Surrogate-model predictions

orthorhombic disilicon dinitride oxide (Cmc2_1, No. 36), pair made of the O vacancy and a Na interstitial / ML-predicted HSE06 (remark: shallow levels aren't counted) / (+1/0) CTL above the VBM: 4.1 eV
c-indium(III) oxide, pair made of the O vacancy and a K interstitial / surrogate HSE06 (remark: shallow levels aren't counted) / (+2/+1) CTL above the VBM: 2.33 eV